According to ML-r²SCAN+rVV10, amorphous Si18In13Te69 (remark: a learned potential made the glass) has an E of 19.2 GPa.